CdZn2O3 in Cc, no. 9; ML-DFT (r2SCAN); refractive index n 2.32
NbTe2Cl2 in P-1; ML-hybrid DFT (HSE06); refractive index n 2.62
PbSn2O6 in P3_2, no. 145; ML-r²SCAN, of the electrons alone, at long wavelengths; refractive index n 2.27
AlGaC3N6 in Cmce, no. 64; ML-DFT (r2SCAN); refractive index n 1.86
SrCaZnF6 in P-31c, no. 163; ML-DFT (r2SCAN); refractive index n 1.440
Li2CdGe2O6 in Cc, no. 9; ML-hybrid DFT (HSE06); refractive index n 1.73
W2MoSe2O4 in P-6m2, no. 187; ML-hybrid DFT (HSE06); refractive index n 3.04
BaZn2F6 in P-31m, no. 162; ML-DFT (r2SCAN); refractive index n 1.481
Mg2VO4 in Imma; ML-hybrid DFT (HSE06); refractive index n 1.93
LiDyO2 in Pnma, no. 62; ML-r²SCAN and HSE06; refractive index n 1.84
InSnVF6 in P1, no. 1; ML-hybrid DFT (HSE06); refractive index n 1.77
Mg4Cd4As4BrF3 in R-3m, no. 166; ML-DFT (r2SCAN); refractive index n 2.66
MgBe3Hg2S6 in Cm, no. 8; ML-hybrid DFT (HSE06); refractive index n 2.36
MgZnSe2 in R3m; ML-hybrid DFT (HSE06); refractive index n 2.26
SrNd2O4 in Pnma, no. 62; ML-hybrid DFT (HSE06); refractive index n 1.97
Ba9Ca3La4Fe8O30 in P1; ML-HSE06, on the structure from r²SCAN+U, of the electrons alone, at long wavelengths; refractive index n 2.04